| Crystal | Space group | Case | Method | Remark | Result |
|---|---|---|---|---|---|
| Hf4ZnC2Bi | P-6m2 | hafnium vacancy migration, path: the easiest | ML-r²SCAN on a learned potential's paths | - | migration barrier 2.53 eV |
| BaAu2HgSe3S | P2 | - | ML-r²SCAN+rVV10 | - | bulk modulus 35.1 GPa |
| As(ClO3)3 | P21/c | - | ML-r²SCAN+rVV10 | - | hole mass 11.6 m_e |
| Tl2PtBrCl5 | I4mm | - | ML-DFT-HSE06 | - | predicted band gap 2.32 eV |
| Ba3Ca2Ti10Zn5N20 | P42/mnm | - | ML-DFT-HSE06 | - | predicted band gap 2.15 eV |
| SrTi(BO3)2 | R-3 | (70-71) surface, from the bulk band edges | ML-DFT-r2SCAN | - | ionization energy 7.12 eV |
| La4Hf2Te8W2S7 | P4/mmm | - | ML-r²SCAN+rVV10 | - | plasma frequency 2.21 eV |
| CsYMn2C4 | Amm2 | - | ML-DFT-r2SCAN | - | shear modulus 39.4 GPa |
| Sn(100) bonded to ZnO(10−10) | - | - | ML-r²SCAN+rVV10 with HSE06 band edges | - | electron barrier -0.17 eV |
| Ga2SbAs | P-42m | - | ML-r²SCAN+rVV10 | - | formation energy -0.28 eV per atom |
| CsKHfCl6 | P-31c | - | ML-DFT-HSE06 | - | predicted band gap 5.95 eV |
| Y0.49Hf0.28Sr0.23Ox glass | - | - | ML-r²SCAN+rVV10 | a learned potential made the glass | Young's modulus 100 GPa |
| MgCd3Ge2Te3Se3 | P1 | interstitial beryllium atom | an ML model of the study of a defect (r²SCAN+rVV10, against HSE06's band edges) | further charges may be stable | defect's formation energy in mid-gap, under the growth that favours it 2.33 eV |
| Fr4Al2GaRhF10 | P21/c | - | ML-DFT-HSE06 | - | electronic permittivity 2.71 |
| β-(AlxGa1−x)2O3 (x = 0.125)/β-(InxGa1−x)2O3 (x = 0.25) on a (010) β-Al0.5In0.5GaO3 substrate | - | - | an ML model of a dielectric-dependent hybrid + SOC | this method failed a lab check | electron barrier from the first layer into the second -0.58 eV |
| I4/mmm KrF2(112) on P63/mmc WS2(0001) | - | - | ML-r²SCAN+rVV10 with HSE06 band edges | - | valence offset (film less substrate) -4.02 eV |